SrY2In [Cmcm, #63] / ML-r2SCAN meta-GGA / resistivity scaling figure of merit ρλ for the best axis: 37.8 ×10⁻¹⁶ Ω m²
Ba8Pt2Au3 [C2/m, #12] / ML-r2SCAN meta-GGA / resistivity scaling figure of merit ρλ for the best axis: 38.4 ×10⁻¹⁶ Ω m²
MgTiV7Ga7Ni48 [P1, #1] / ML-r2SCAN meta-GGA / resistivity scaling figure of merit ρλ for the best axis: 30.2 ×10⁻¹⁶ Ω m²
Y2Co2In [C222, #21] / ML-r2SCAN meta-GGA / resistivity scaling figure of merit ρλ for the best axis: 20.6 ×10⁻¹⁶ Ω m²
Sc8C2N3 [C2/m] / ML-r2SCAN meta-GGA / resistivity scaling figure of merit ρλ for the best axis: 22.0 ×10⁻¹⁶ Ω m²
LaTiBi [Pmma] / ML-r2SCAN meta-GGA / resistivity scaling figure of merit ρλ for the best axis: 38.8 ×10⁻¹⁶ Ω m²
HfTiSnC [P-3m1, #164] / ML-r2SCAN meta-GGA / resistivity scaling figure of merit ρλ for the best axis: 12.1 ×10⁻¹⁶ Ω m²
Ti6TaAg [R-3m, #166] / ML-r2SCAN meta-GGA / resistivity scaling figure of merit ρλ for the best axis: 16.9 ×10⁻¹⁶ Ω m²
Nb2MnCo9 [P4/mmm, #123] / ML-r2SCAN meta-GGA / resistivity scaling figure of merit ρλ for the best axis: 12.0 ×10⁻¹⁶ Ω m²
SiGe7Sb12 [P-6m2] / ML-r2SCAN+rVV10 / resistivity scaling figure of merit ρλ for the best axis: 61.9 ×10⁻¹⁶ Ω m²
RuNi2TeB [P4/mmm, #123] / ML-r2SCAN meta-GGA / resistivity scaling figure of merit ρλ for the best axis: 11.9 ×10⁻¹⁶ Ω m²
Ca3Zr6Ti14V2 [P2_1/c, #14] / ML-r2SCAN meta-GGA / resistivity scaling figure of merit ρλ for the best axis: 24.8 ×10⁻¹⁶ Ω m²
La4Ga2Ni [Fdd2, #43] / ML-r2SCAN meta-GGA / resistivity scaling figure of merit ρλ for the best axis: 30.0 ×10⁻¹⁶ Ω m²
Sc3Hf [Imm2, #44] / ML-r2SCAN meta-GGA / resistivity scaling figure of merit ρλ for the best axis: 13.5 ×10⁻¹⁶ Ω m²
La9Ta5O5 [P4/n, #85] / ML-r2SCAN+rVV10 / resistivity scaling figure of merit ρλ for the best axis: 20.3 ×10⁻¹⁶ Ω m²
Cu2ZnSbS4 [I-42m, #121] / ML-r2SCAN meta-GGA / resistivity scaling figure of merit ρλ for the best axis: 29.3 ×10⁻¹⁶ Ω m²
Ca3Zn2Hg7 [R-3m, #166] / ML-r2SCAN meta-GGA / resistivity scaling figure of merit ρλ for the best axis: 15.1 ×10⁻¹⁶ Ω m²
WPt6Mn [P4/mmm, #123] / ML-r2SCAN meta-GGA / resistivity scaling figure of merit ρλ for the best axis: 18.3 ×10⁻¹⁶ Ω m²
Ag5PSe6 [C2/m] / ML-r2SCAN+rVV10 / resistivity scaling figure of merit ρλ for the best axis: 17.6 ×10⁻¹⁶ Ω m²
Sr2Ba3Pt4 [P2_1/c, #14] / ML-r2SCAN meta-GGA / resistivity scaling figure of merit ρλ for the best axis: 47.4 ×10⁻¹⁶ Ω m²
ordered Al2.25Ga0.75Ni3GeC [Ima2, #46] / ML-r2SCAN meta-GGA / resistivity scaling figure of merit ρλ for the best axis: 15.4 ×10⁻¹⁶ Ω m²
SrIrIn3 [Pnma] / ML-r2SCAN meta-GGA / resistivity scaling figure of merit ρλ for the best axis: 12.9 ×10⁻¹⁶ Ω m²
TiTa2C [P4/nmm] / ML-r2SCAN meta-GGA / resistivity scaling figure of merit ρλ for the best axis: 7.9 ×10⁻¹⁶ Ω m²
Mg3MnRh2In3 [P-62m, #189] / ML-r2SCAN meta-GGA / resistivity scaling figure of merit ρλ for the best axis: 15.3 ×10⁻¹⁶ Ω m²